Learned estimates of DFT results for possibly hypothetical materials:

With ML-r2SCAN meta-GGA, we obtain for Sr5Ca5Ge2Pd8 (P4/mmm) a plasma frequency ωp of 2.55 eV.
With ML-r2SCAN meta-GGA, we obtain for Hf4CAs2N (P-3m1, No. 164) a plasma frequency ωp of 3.84 eV.
With ML-r2SCAN meta-GGA, we obtain for the Sr-Pt-Cu compound Sr2PtCu (P21/m, No. 11) a plasma frequency ωp of 3.70 eV.
Calculations on NiRu2Ir2 (C2/c) with ML-r2SCAN meta-GGA yield a plasma frequency ωp of 4.07 eV.
With ML-r2SCAN meta-GGA, we obtain for CeTa15V2AgN10 (P4/mmm) a plasma frequency ωp of 3.31 eV.
Calculations on RuPtBe2 (Fm-3m) with ML-r2SCAN meta-GGA yield a plasma frequency ωp of 7.93 eV.
Calculations on BaZr14GaCuSn2 (P-1, No. 2) with ML-r2SCAN meta-GGA yield a plasma frequency ωp of 1.97 eV.
Calculations on the Ca-Pd-Cu-Zn compound CaPdCuZn (R3m, No. 160) with ML-r2SCAN meta-GGA yield a plasma frequency ωp of 6.00 eV.
Calculations on Zn6InGa6CoSb24 (R-3, No. 148) with ML-r2SCAN meta-GGA yield a plasma frequency ωp of 1.48 eV.
Calculations on Y2Zn2InSi2Sn (Pn-3) with ML-r2SCAN meta-GGA yield a plasma frequency ωp of 3.71 eV.
With ML-r2SCAN meta-GGA, we obtain for NbTiSC (P-6m2, No. 187) a plasma frequency ωp of 4.43 eV.
Calculations on the Ti-Cr-Pd compound TiCrPd14 (P4/mmm, No. 123) with ML-r2SCAN meta-GGA yield a plasma frequency ωp of 3.98 eV.